Estimated by a model fitted to DFT

ML-r2SCAN+rVV10 gives cubic PtSn₂(111)/hexagonal Zn(0001) an interfacial work of separation of 1.12 J m-2.
ML-r2SCAN+rVV10 gives Im-3m Nb(111) on Fd-3m Ge(110) (remark: this method failed a lab check: work of separation) an interfacial work of separation of 3.79 J m-2.